Estimates from a network trained on simulations for real and hypothetical materials (not first-principles results).

ML-r2SCAN+rVV10 run on K2YInBr6 [P2_1/c, no. 14] finished: energy of formation = -1.81 eV per atom
ML-r2SCAN run on Cs3Na4In3I14 [I4/mmm, no. 139] finished: energy of formation = -1.19 eV per atom